Estimates, from a fitted model

Table. ML-estimated band gap [electron volts].
ZnGd6S3O7 | 4.2
TiSe3 | 0.53
Eu2Sn0.8Ge0.2S4 | 1.8
DyCs2LiCl6 | 7.4
CdS0.99O0.01 | 2.4
Mn2Ti3O8 | 2.2
InKO2 | 3.8
RuSe0.75S1.15 | 1.2
Li0.19Zn0.2Ga0.81Ge1.8N3 | 3.1
Ba3Bi1.8Yb0.2SeO9 | 2.7
SiV4Se8 | 0.36
WS1.5Se0.5 | 1.9
Rb0.15Cs0.85Zn4FeP2O11 | 2.8
Cd0.95Cu0.05Te | 1.5
Sc2BaSiS6 | 2.4
FeZn6C2N7 | 2.9